Surrogate-model predictions

{"formula": "polar orthorhombic HfO2", "case": "Al on Hf's site next to a vacancy of Hf", "xc": "surrogate HSE06", "remark": "shallow levels aren't counted", "energy of the -3/-5 transition above the valence band top [eV]": 2.24}